# Estimates from a network trained on simulations for real and hypothetical materials

Task: estimate the ML-r2SCAN+rVV10 result for a-Si–Y–Al–O (22.7 at.% Si, 9.6 at.% Y, 3.2 at.% Al and 64.5 at.% O) (remark: a learned potential made the glass).
Answer: formation energy -3.2 eV/atom

Task: estimate the ML-r2SCAN+rVV10 result for a-PtBCH (atomic ratio Pt:B:C:H = 53:11:27:9, 2.233 g/cm3) (remark: a learned potential made the glass).
Answer: formation energy 0.1 eV/atom

Q: What does ML-r2SCAN+rVV10 give for a-NiSiNH (atomic ratio Ni:Si:N:H = 11:11:19:59, 2.607 g/cm3) (remark: a learned potential made the glass)?
A: The formation energy is -0.2 eV/atom.

Q: What does ML-r2SCAN+rVV10 give for amorphous Ta55Si34Hf11 oxide (remark: a learned potential made the glass)?
A: The formation energy is -3.1 eV/atom.